Estimated by a model fitted to DFT

When the (Re_{Al} + Y_{Al}) complex in wurtzite AlN (P6₃mc) is calculated with ML-estimated HSE06, the binding energy of the complex (E_F at the CBM, positive if bound) is 0.34 eV. When As on Be's site next to Na on Be's site in wurtzite BeO (P63mc) is calculated with ML-estimated HSE06 (remark: shallow levels aren't counted), the donor level (+1/0) above E_v is 3.13 eV. We ran surrogate HSE06 on the (Feᵢ + Liᵢ) complex in low quartz (SiO₂) and found that its binding energy of the complex (Feᵢ[0] + Liᵢ[+1] -> (Feᵢ–Liᵢ)[+1], positive if bound) is 0.2 eV. When the (Zr_{Al} + Liᵢ) complex in sapphire (Al₂O₃) is calculated with estimated HSE06 (remark: shallow levels aren't counted), the double donor level (+2/+1) above E_v is 5.53 eV. When interstitial F next to interstitial vanadium (V, which isn't a vacancy) in monoclinic ZrO2 (P21/c) is calculated with ML-estimated HSE06, the binding energy of the complex (Fᵢ[−1] + vanadiumᵢ[−1] -> (Fᵢ–vanadiumᵢ)[−2], positive if bound) is 0.15 eV. We ran ML-predicted HSE06 on Mn on Si's site next to Zr on Si's site in HfSiO4 (I41/amd) and found that its binding energy of the complex (Mn_{Si}[+2] + Zr_{Si}[0] -> (Mn_{Si}–Zr_{Si})[+2], positive if bound) is 0.19 eV. We ran surrogate HSE06 on C on Ti's site next to Re on Ti's site in anatase TiO2 (I41/amd) and found that its binding energy of the complex (neutral defects, positive if bound) is 0.41 eV. When N migration by the vacancy mechanism in ZnO (P63mc) (wurtzite, on O's site, paired with a vacancy of O, charge -1) is calculated with estimated HSE06, the migration barrier is 2.84 eV. We ran ML-estimated HSE06 on the (Clᵢ + Nᵢ) complex in cubic GaAs and found that its binding energy of the complex (Clᵢ[+1] + Nᵢ[0] -> (Clᵢ–Nᵢ)[+1], positive if bound) is 0.8 eV. When the (Cuᵢ + Hᵢ) complex in cubic Y₂O₃ is calculated with estimated HSE06, the binding energy of the complex (Cuᵢ[+1] + Hᵢ[+1] -> (Cuᵢ–Hᵢ)[+2], positive if bound) is -0.08 eV. We ran ML-estimated HSE06 on the (I_{As} + Ti_{Ga}) complex in CuAu-type InGaAs₂ (compositionally ordered alloy) and found that its binding energy of the complex (E_F at midgap, positive if bound) is -0.65 eV. We ran surrogate HSE06 on the (Ca_{Si} + Sb_{Si}) complex in β-Si₃N₄ and found that its binding energy of the complex (Ca_{Si}[−1] + Sb_{Si}[+1] -> (Ca_{Si}–Sb_{Si})[0], positive if bound) is 0.86 eV. We ran ML-predicted r2SCAN on Ge migration by the interstitial mechanism in BAs (F-43m) (zinc-blende, charge -2) and found that its migration barrier is 1.69 eV. We ran ML-predicted HSE06 on the (Te_{Si} + Liᵢ) complex in c-Si (remark: shallow levels aren't counted) and found that its triple donor level (+3/+2) above E_v is 0.23 eV. We ran ML-estimated HSE06 on the (Ga_{Si} + Sb_{C}) complex in 4H-SiC (P6₃mc) and found that its binding energy of the complex (Ga_{Si}[−1] + Sb_{C}[+1] -> (Ga_{Si}–Sb_{C})[0], positive if bound) is 0.56 eV. We ran ML-estimated HSE06 on the (Mg_{In} + Sr_{In}) complex in bixbyite In₂O₃ (Ia3̄) (remark: shallow levels aren't counted) and found that its double acceptor level (−1/−2) above E_v is 1.5 eV. When nitrogen hopping between interstitial positions in monoclinic HfO₂ (-1 charge state) is calculated with ML-predicted r2SCAN, the migration barrier is 2.1 eV. We ran surrogate HSE06 on the (As_{Ca} + Mg_{Ca}) complex in fluorite CaF₂ and found that its binding energy of the complex (As_{Ca}[−3] + Mg_{Ca}[0] -> (As_{Ca}–Mg_{Ca})[−3], positive if bound) is 0.39 eV. When P on O's site next to interstitial O in β-Ga2O3 (C2/m) is calculated with surrogate HSE06 (remark: shallow levels aren't counted), the transition level (−1/−3) above E_v is 3.92 eV. We ran ML-predicted HSE06 on the (V_{N} + Liᵢ) complex in hexagonal GaN (remark: shallow levels aren't counted) and found that its donor level (+1/0) below E_c is 0.79 eV. When the (I_{Te} + P_{Cd}) complex in sphalerite-type CdTe is calculated with estimated HSE06, the binding energy of the complex (E_F at the CBM, positive if bound) is 0.8 eV. When the (Bi_{Ge} + Feᵢ) complex in α-Ge is calculated with estimated HSE06, the binding energy of the complex (Bi_{Ge}[+1] + Feᵢ[+1] -> (Bi_{Ge}–Feᵢ)[+2], positive if bound) is -0.25 eV. When the (Re_{Ga} + V_{Sb}) complex in zinc-blende GaSb (F4̄3m) is calculated with ML-estimated HSE06, the binding energy of the complex (Re_{Ga}[+1] + V_{Sb}[−1] -> (Re_{Ga}–V_{Sb})[0], positive if bound) is 1.07 eV. When C on O's site next to S on O's site in tetragonal SrTiO3 (I4/mcm) is calculated with estimated HSE06 (remark: shallow levels aren't counted), the transition level (0/−2) above E_v is 2.98 eV. When the (Ti_{Sn} + Zn_{Sn}) complex in rutile SnO₂ (P4₂/mnm) is calculated with surrogate HSE06, the binding energy of the complex (Ti_{Sn}[0] + Zn_{Sn}[−1] -> (Ti_{Sn}–Zn_{Sn})[−1], positive if bound) is 0.63 eV. When Ni on La's site next to interstitial F in rhombohedral LaAlO3 (R-3c) is calculated with estimated HSE06 (remark: shallow levels aren't counted), the donor level (+1/0) above E_v is 0.66 eV. We ran ML-predicted HSE06 on the (Te_{O} + Kᵢ) complex in hexagonal GeO₂ and found that its binding energy of the complex (Te_{O}[0] + Kᵢ[−1] -> (Te_{O}–Kᵢ)[−1], positive if bound) is 0.86 eV. When aluminum hopping between interstitial positions in zinc-blende InP (+3 charge state) is calculated with ML-estimated HSE06, the migration barrier is 1.45 eV. When Ba on Mo's site next to Ti on Mo's site in 2H-MoS2 (P63/mmc) is calculated with ML-estimated HSE06, the binding energy of the complex (Ba_{Mo}[−1] + Ti_{Mo}[−1] -> (Ba_{Mo}–Ti_{Mo})[−2], positive if bound) is 0.65 eV. We ran ML-estimated HSE06 on the (Nb_{Ga} + Clᵢ) complex in zinc-blende GaP and found that its binding energy of the complex (neutral defects, positive if bound) is 0.93 eV. We ran ML-predicted HSE06 on Na on W's site next to interstitial Li in 2H-WS2 (P63/mmc) and found that its binding energy of the complex (neutral defects, positive if bound) is 2.39 eV. When the (O_{Hf} + V_{Hf}) complex in HfZrO₄ (Pc) (compositionally ordered alloy) is calculated with surrogate HSE06, the binding energy of the complex (E_F at the CBM, positive if bound) is -1.42 eV.